Estimates for ideal, clean interfaces

{"formula": "R32 Ni3Se2(01-12) on Pm-3m Ca3SnO(110)", "xc": "ML-predicted r²SCAN+rVV10", "remark": "this method failed a lab check: work of separation", "work per unit area to separate the interface into two free surfaces [J m-2]": 1.42}
{"formula": "RbSmS₂(112̄0)/rubidium fluoride (100) interface", "xc": "ML-predicted r²SCAN+rVV10", "work per unit area to separate the interface into two free surfaces [J m-2]": 0.45}
{"formula": "indium monotelluride (111)/magnesium(0001) interface", "xc": "ML-predicted r²SCAN+rVV10", "work per unit area to separate the interface into two free surfaces [J m-2]": 0.93}
{"formula": "tin(100)/cubic cadmium selenide (100) interface", "xc": "ML-predicted r²SCAN+rVV10", "remark": "this method failed a lab check: work of separation", "work per unit area to separate the interface into two free surfaces [J m-2]": 0.57}
{"formula": "titanium digermanide (010)/lanthanum fluoride selenide (101̄4) interface", "xc": "ML-predicted r²SCAN+rVV10", "remark": "this method failed a lab check: work of separation", "work per unit area to separate the interface into two free surfaces [J m-2]": 0.99}
{"formula": "Sc(0001) on LiCl(110) (rock salt structure)", "xc": "ML-predicted r²SCAN+rVV10", "remark": "this method failed a lab check: a work of adhesion's change between two substrates", "reversible work per unit area to separate the interface into two free surfaces [J m-2]": 0.89}
{"formula": "bismuth(0001) bonded to titanium monoboride (210)", "xc": "ML-predicted r²SCAN+rVV10", "remark": "this method has passed no lab check, and failed one on pairs that react", "reversible work per unit area to separate the interface into two free surfaces [J m-2]": 1.34}
{"formula": "palladium diselenide (001)/Pb₂OClF(010) interface", "xc": "ML-predicted r²SCAN+rVV10", "work per unit area to separate the interface into two free surfaces [J m-2]": 0.32}
{"formula": "Nb₃S₄(101̄0)/tungsten mononitride (101̄2) interface", "xc": "ML-predicted r²SCAN+rVV10", "work per unit area to separate the interface into two free surfaces [J m-2]": 2.39}
{"formula": "LaCu₂(101̄1)/lutetium(101̄0) interface", "xc": "ML-predicted r²SCAN+rVV10", "work per unit area to separate the interface into two free surfaces [J m-2]": 2.49}
{"formula": "Pt₃Si(110)/titanium diantimonide (112) interface", "xc": "ML-predicted r²SCAN+rVV10", "work per unit area to separate the interface into two free surfaces [J m-2]": 2.57}
{"formula": "P-3m1 SiTe2(0001) on I4/mcm Hf2Si(001)", "xc": "ML-predicted r²SCAN+rVV10", "work per unit area to separate the interface into two free surfaces [J m-2]": 3.22}
{"formula": "Pd₃Sn(110)/Sr₃As₄(110) interface", "xc": "ML-predicted r²SCAN+rVV10", "remark": "this method failed a lab check: work of separation", "work per unit area to separate the interface into two free surfaces [J m-2]": 1.89}
{"formula": "Cmce P(010) on P-4m2 HgCdTe2(001) [zincblende (100)]", "xc": "ML-predicted r²SCAN+rVV10", "work per unit area to separate the interface into two free surfaces [J m-2]": 0.28}
{"formula": "Ba₂Bi₂O₅(101̄)/Ge₄As₂Te₇(0001) interface", "xc": "ML-predicted r²SCAN+rVV10", "work per unit area to separate the interface into two free surfaces [J m-2]": 0.33}
{"formula": "Mn₂Au(001)/samarium(0001) interface", "xc": "ML-predicted r²SCAN+rVV10", "work per unit area to separate the interface into two free surfaces [J m-2]": 2.63}